Rough figures, taken from calculations and perturbed at random.

Next is a defect pair of a tantalum-on-hafnium substitution and a zirconium-on-hafnium substitution in HfO2 (Pca21, #29), where approximate HSE06 puts the charge-state transition level (+1/0) under the CBM at about 1.5 eV.
The approximate r2SCAN highest transition-state energy among solute hops for V(Au)-mediated Ti(Au) diffusion in Au is about 1.02 eV.
For reference, the approximate r2SCAN lowest calculated energy vs. the NN pair (charge +2, separation 4.47 Å) for a defect pair of a fluorine-on-oxygen substitution and a germanium-on-yttrium substitution in bixbyite O3Y2 is 0.51 eV.
When B replacing Ge or Si at the interface between Ge and the Si(001) substrate (2D concentration of 1.69×10¹⁴ atoms per cm²) is treated with approximate r2SCAN, the site energy when replacing a host atom in the third silicon atomic layer, with the main interface site taken as zero is about 0.23 eV.
We report the approximate r2SCAN+rVV10 interfacial work of separation for Ta-terminated Ta2N(0001) with a Mg(0001) overlayer as about 3.34 J/m2.
We consider a defect pair of a fluorine-on-oxygen substitution and a silicon-on-scandium substitution in cubic O3Sc2 (Ia-3, #206), for which the approximate r2SCAN lowest calculated energy vs. the NN pair (charge +2, separation 4.65 Å) is 0.7 eV.
Entry for the AlAs0.625P0.375/In0.1875Al0.8125P heterojunction, strained to AlAs (001): approximate HSE06+SOC CBM of In0.1875Al0.8125P relative to AlAs0.625P0.375 = about -0.03 eV.
Approximate r2SCAN | B on C's site next to P on Si's site in 4H-SiC (P63mc) | lowest calculated energy vs. the NN pair (charge 0, separation 3.15 Å) | about 0.83 eV
The migration energy (E_m) for three-dimensional transport for Br migration by the interstitial mechanism in BAs (F-43m, zinc-blende, charge -1), according to approximate r2SCAN, is about 0.70 eV.
Applied to bromine diffusing interstitially in zircon-type O4SiZr (singly positive), approximate HSE06 gives the migration energy (E_m) parallel to [0 0 1] as about 0.1 eV.
Approximate HSE06 predicts the binding energy of the complex (positive = bound) for E_F at the CBM for a defect pair of a magnesium-on-hafnium substitution and the oxygen vacancy in HfO2 (Pca21, #29) to be about -0.36 eV.
Modelling V(Sc)-mediated Ti(Sc) diffusion in bixbyite O3Sc2 (doubly negative) with approximate r2SCAN, one finds that the highest transition-state energy among solute hops is about 3.22 eV.
Using approximate HSE06, we find that the metastable charge-state transition level (+2/+1) under the CBM for a defect pair of a barium-on-hafnium substitution and an yttrium-on-hafnium substitution in monoclinic HfO2 (P21/c, #14) (remark: the host may rearrange around Ba_Hf–Y_Hf(+2)) is 5.5 eV.
In approximate r2SCAN, the migration energy (E_m) for three-dimensional transport associated with sodium diffusing interstitially in ordered zinc-blende GeSi (singly positive) is about 1.06 eV.
Going by approximate r2SCAN (VASP, on a learned potential's structure, cutoff ev: 450, mesh ang: 32, semicore: True), the segregation energy normalised per defect for the W Σ9(114) GB doped interstitially with O at site 1 (cell enlarged by a factor of 2) should be -2.72 eV.
Modelling a defect pair of a gallium-on-zirconium substitution and an interstitial fluorine atom in baddeleyite (O2Zr) (remark: the host may rearrange around F_i(0); F_i can rearrange into a lower defect) with approximate HSE06, one finds that the binding energy of the complex (positive = bound) for neutral defects is about 2.1 eV.
For the VBM of SrSn0.75Ti0.25O3 relative to PbZrO3 for SrSn0.75Ti0.25O3/PbZrO3 on Sr0.5Ca0.5Hf0.25Sn0.75O3(001), the approximate dielectric-dependent hybrid+SOC value is about -1.3 eV.
The metastable charge-state transition level (-1/-2) under the CBM obtained with approximate HSE06 for a defect pair of a niobium-on-hafnium substitution and an interstitial nitrogen atom in monoclinic HfO2 (P21/c, #14) (remark: Nb_Hf–N_i(-2) can rearrange into a lower defect; Nb_Hf–N_i can rearrange into a lower defect) is 2.81 eV.
